Surrogate-model predictions

## baddeleyite-type HfO2, Ti_Hf substitution beside Be substituting for Hf
ML-estimated HSE06 results
remark: shallow levels aren't counted
(-2/-3) level measured from the valence band maximum: 4.26 eV

## θ-Al2O3 (space group C2/m), complex of an interstitial Na atom and Br at a site normally held by O at nearest-neighbour separation
ML-estimated HSE06 results
association energy for Br_O(+1) + Na_i(+1) → Br_O–Na_i(+2): -0.33 eV